Estimates for ideal, clean interfaces

ML-predicted r²SCAN+rVV10 gives P6/mmm NbAu2(10-10) on Pm-3m TiIr3(111) a work of separation per unit area of 5.4 J m-2.
ML-predicted r²SCAN+rVV10 predicts that a film of chalcopyrite CuInTe2(110) on trigonal Mg3Nb6O11(11-20) has a work of separation per unit area of 1.4 J m-2.
ML-predicted r²SCAN+rVV10 predicts that F-43m InP(100) on I-42m Cu2CdSiTe4(001) has a work of separation per unit area of 1.1 J m-2.
ML-predicted r²SCAN+rVV10 gives a film of C15 YPt2(111) on tetragonal PaAs2(001) a work of separation per unit area of 2.3 J m-2.
ML-predicted r²SCAN+rVV10 predicts that the LaScO3(001)/NiAl(110) interface (remark: this method failed a lab check: a work of adhesion's change between two substrates) has an interface separation energy of 1.5 J m-2.
ML-predicted r²SCAN+rVV10 gives a film of tetragonal TaP(103) on C15 ScNi2(110) a work of separation per unit area of 3.6 J m-2.
ML-predicted r²SCAN+rVV10 gives Y(0001) on AlF3(10−10) (rhombohedral trifluoride structure) (remark: this method failed a lab check: a work of adhesion's change between two substrates) an interface separation energy of 1.8 J m-2.
ML-predicted r²SCAN+rVV10 predicts that a film of hexagonal YB2(11-20) on fcc Au(100) has a work of separation per unit area of 2.9 J m-2.
ML-predicted r²SCAN+rVV10 predicts that P63/mmc Ta2AlC(0001) on Pnma Ru4Si3(001) has a work of separation per unit area of 5.3 J m-2.
ML-predicted r²SCAN+rVV10 predicts that TiAl(101) on TiAl-ended Ti3AlN(111) (antiperovskite structure) (remark: this method has passed no lab check, and failed one on pairs that react) has an interface separation energy of 4 J m-2.
ML-predicted r²SCAN+rVV10 gives Cmcm VB(010) on Fd-3m C(111) (remark: this method failed a lab check: work of separation) a work of separation per unit area of 6.3 J m-2.
ML-predicted r²SCAN+rVV10 gives a film of rhombohedral RbDyS2(0001) on cubic NaBr(100) a work of separation per unit area of 0.2 J m-2.
ML-predicted r²SCAN+rVV10 predicts that a film of Heusler Co2FeGa(111) on cubic YZn(110) has a work of separation per unit area of 3.8 J m-2.
ML-predicted r²SCAN+rVV10 predicts that a film of cubic SrTl(110) on hexagonal Ti2AlC(0001) has a work of separation per unit area of 2.3 J m-2.
ML-predicted r²SCAN+rVV10 predicts that a film of tetragonal GeO2(100) on monoclinic Al2O3(100) has a work of separation per unit area of 0.6 J m-2.
ML-predicted r²SCAN+rVV10 gives a film of cubic TmAu(110) on tetragonal V3B2(110) a work of separation per unit area of 3.3 J m-2.